Surrogate-model predictions for possibly hypothetical materials (not calculations).

Task: estimate the ML-r2SCAN+rVV10 result for 1L MoSi2N4 supported on NiTe2.
Answer: unrelaxed work of adhesion 0.29 J/m^2

Q: What does ML-r2SCAN with HSE06's shift give for amorphous Ba0.53Bi0.21La0.2Nb0.06O1.3 (remark: a learned potential made the glass; this method failed a lab check)?
A: The predicted Eg (Tauc) is 3.47 eV.

Q: What does ML-r2SCAN meta-GGA give for ordered Zr0.25Ti0.75NbGe4Au2 in P-62m?
A: The bulk modulus B0 is 128 GPa.

Q: What does ML-r2SCAN with HSE06's shift give for amorphous B29Ge40Te31 (remark: a learned potential made the glass; this method failed a lab check)?
A: The predicted Eg (Tauc) is 0.81 eV.

Q: What does ML-HSE06 + spin-orbit coupling give for In0.5Ga0.5As/AlSb on GaAs(001) (remark: this method failed a lab check)?
A: The conduction band step from the first layer to the second layer is 0.35 eV.

Q: What does ML-r2SCAN with HSE06 band edges give for NbPt2 on Si(111), with segregated Ti (remark: this method failed a lab check)?
A: The electron injection barrier is 0.63 eV.

Task: estimate the ML-r2SCAN meta-GGA result for KRb2BiTe2S2 in P21.
Answer: high-frequency dielectric constant 5.26

Task: estimate the ML-r2SCAN+rVV10 with HSE06 band edges result for hcp Os(0001) on top of 4H SiC(11-20) (remark: this method failed a lab check).
Answer: electron injection barrier 1.70 eV

Q: What does ML-r2SCAN meta-GGA give for Al3CoSc8 in P63mc?
A: The E_form is -0.34 eV atom⁻¹.

Q: What does ML-r2SCAN+rVV10 with HSE06 band edges give for orthorhombic GeSe(100) deposited on β-YSF(10-10)?
A: The valence band step from the substrate to the film is 2.22 eV.

Task: estimate the ML model of a learned potential result for amorphous Ge84Mg11Ti5 oxide.
Answer: mass density 3.28 g/cm3

Q: What does ML-r2SCAN meta-GGA give for TaIr4P2 in P42/mnm?
A: The predicted electronic band gap is 0.00 eV.

Q: What does ML-r2SCAN meta-GGA give for In2IrBa in Cmcm?
A: The predicted electronic band gap is 0.00 eV.

Task: estimate the ML-r2SCAN meta-GGA result for LaFeHg2S4 in Pmn21.
Answer: conduction-band effective mass 2.03 mₑ

Q: What does ML-r2SCAN meta-GGA give for Rh2Y7Se2 in Cm?
A: The predicted electronic band gap is 0.00 eV.

Task: estimate the ML-r2SCAN and r2SCAN+rVV10 result for AgK2CsS2 in Pnnm.
Answer: static relative permittivity 6.6

Q: What does ML-r2SCAN+rVV10 give for AgCuIn2Y2La2Te8 in P21/c?
A: The predicted electronic band gap is 0.64 eV.

Q: What does ML-r2SCAN+rVV10 with HSE06 band edges give for P4/nmm PrOCl(001) on F-43m GaN(100) (remark: 4f levels left out)?
A: The valence band step from the substrate to the film is -0.98 eV.

Q: What does an ML model of a dielectric-dependent hybrid + spin-orbit coupling give for LaAl0.5Sc0.5O3/NaSbO3 on LaGaO3(001) (remark: this method failed a lab check)?
A: The valence band step from the second layer to the first layer is 0.72 eV.

Q: What does ML-r2SCAN+rVV10 give for bilayer GaGeTe3 (remark: this method failed a lab check)?
A: The work of separation W_sep is 0.274 J/m^2.

Task: estimate the ML-r2SCAN+rVV10 with HSE06 band edges result for 1L PdS2 supported on Fe(100) (remark: this method failed a lab check).
Answer: electron injection barrier 1.13 eV

Task: estimate the ML-r2SCAN+rVV10 result for ZrHSCl in R3m.
Answer: effective mass of a hole (m*h) 0.99 mₑ

Task: estimate the ML-r2SCAN meta-GGA result for Ni32O15Se16S(110) surface in I-4.
Answer: surface energy per unit area 0.65 J/m^2

Task: estimate the ML-r2SCAN+D4 result for Ni5MnSe(111) surface in P4/mmm.
Answer: work function Φ 4.65 eV